All values below are estimates from a machine-learned model of what the named method would give, not calculations or measurements. Some random noise has been added.

Estimated HSE06 hybrid DFT | interstitial Mo next to interstitial Sc in Si2N2O (Cmc21) | binding energy (positive if they attract) (between neutral defects) | 1.6 eV
At the estimated HSE06 hybrid DFT level, the E_bind (neutral pair from neutral constituents, positive means attraction) for a defect pair of a cobalt interstitial defect and a carbon-for-beryllium substitution in bromellite (beryllium oxide) is 2.9 eV.
The estimated HSE06 hybrid DFT binding energy Eb (neutral defects, positive if bound) for antimony at the oxygen position neighboring fluorine at an interstitial site in rutile (TiO2) is 2.9 eV.
Estimated HSE06 hybrid DFT puts the binding energy (positive if they attract) (between neutral defects) for Hf on C's site next to interstitial Fe in C (Fd-3m) at about 3.2 eV.
If estimated HSE06 hybrid DFT is used for a complex of a vacancy on the gallium sublattice and the vanadium interstitial in zinc-blende GaSb, the resulting binding energy (positive if they attract) (between neutral defects) is 3.0 eV.
Entry for In on W's site next to Se on S's site in 2H-WS2 (P63/mmc): estimated HSE06 hybrid DFT complex binding energy for neutral defects (energy cost of separating the pair) = 0.22 eV.
The estimated HSE06 hybrid DFT data give the binding energy (positive if they attract) (between neutral defects) for N on O's site next to Zn on Sc's site in cubic Sc2O3 (Ia-3) as 0.4 eV.
The pairing energy (isolated neutral defects minus neutral pair, positive if bound) obtained with estimated HSE06 hybrid DFT for one Ni atom adsorbed on the sheet directly beside a single Fe adatom in WS2 monolayer is 1.6 eV.
The table lists the estimated HSE06 hybrid DFT complex binding energy (energy cost of separating the pair) for neutral defects for the complex formed by Na in an interstitial position and O at the N position in BN (F-43m) as about 3.3 eV.
The estimated HSE06 hybrid DFT value of the E_b (neutral pair from neutral constituents, energy released on pairing) for a vacancy of P next to interstitial Hf in zinc-blende InP (F-43m) is 2.22 eV.
Estimated HSE06 hybrid DFT predicts the binding energy for the nearest-neighbour pair of a single Cr atom replacing Te and a single Pt atom replacing Te in MoTe2 monolayer (remark: all defects neutral) to be 0.9 eV.
In the case of a Zn–Ca defect pair (Zn<sub>i</sub>–Ca<sub>Zr</sub>) in monoclinic ZrO<sub>2</sub>, the association energy (positive if bound) for neutral defects from estimated HSE06 hybrid DFT is 5.8 eV.
The estimated HSE06 hybrid DFT value of the binding energy of the complex (neutral pair from neutral constituents, energy cost of separating the pair) for $\mathrm{Si_{O}}$–$\mathrm{Si_{Zr}}$ in baddeleyite (ZrO$_{2}$) is 2.1 eV.
The estimated HSE06 hybrid DFT value of the binding energy (positive if they attract) (between neutral defects) for a Pt–Sc defect pair (Pt$_\text{i}$–Sc$_\text{i}$) in monoclinic zirconia (P2$_1$/c) is about 0.0 eV.
